| formula | space group | system | method | result |
|---|---|---|---|---|
| Li2(NH3)Te | P3m1 | - | ML-r2SCAN meta-GGA | estimated energy gap 2.74 eV |
| monoclinic W2LaAsO9 | C2/c | (3 1 -2) surface | ML-r2SCAN meta-GGA | surface energy 0.41 J/m2 |